Machine-learning estimates, not calculations

Compound, Functional, Remark, Work of separation [J/m^2]
GaP(100)/AlGaAs2(100) [zincblende (110)] interface, surrogate r²SCAN+rVV10, -, 1.1
P63/mmc Nb2AlC(0001) on I4/mmm TiAl3(112), surrogate r²SCAN+rVV10, -, 4.23
Pnma IrSi(101) on Fddd RuAl2(101), surrogate r²SCAN+rVV10, this method failed a lab check: work of separation, 3.7
YMg(100)/InP(100) interface, surrogate r²SCAN+rVV10, this method failed a lab check: work of separation, 3.31
Nb3Si2(110)/CuPN2(110) interface, surrogate r²SCAN+rVV10, this method failed a lab check: work of separation, 3.73
LaCu2(0001)/CeO2(111) interface, surrogate r²SCAN+rVV10, this method failed a lab check: work of separation, 2.02
Pm-3m ScRh3(110) on R-3m RbSmSe2(10-14), surrogate r²SCAN+rVV10, this method failed a lab check: work of separation, 1.64
MgAl2O4(100)/Ba3In2O6(001) interface, surrogate r²SCAN+rVV10, -, 1.99
TaON(100)/Ba4As2O(001) interface, surrogate r²SCAN+rVV10, -, 1.01
Re(0001)/paratellurite-structured TeO2(101) interface, surrogate r²SCAN+rVV10, this method failed a lab check: a work of adhesion's change between two substrates, 1.59
ZrSiSe(001)/Ti2N(110) interface, surrogate r²SCAN+rVV10, -, 2.09
Zr3Ge(100)/tetragonal BaTiO3(100) interface, surrogate r²SCAN+rVV10, this method failed a lab check: work of separation, 2.98
P4/mmm TiAlN2(001) [rock salt (100)] on Cmcm TaB(001), surrogate r²SCAN+rVV10, -, 3.82
Al(100)/TiSb2(112) interface, surrogate r²SCAN+rVV10, -, 1.56
LaGaO3(001)/NdRhO3(100) interface, surrogate r²SCAN+rVV10, -, 3.06
P63/mmc Tc(10-10) on I41/a CaWO4(101), surrogate r²SCAN+rVV10, this method failed a lab check: work of separation, 0.88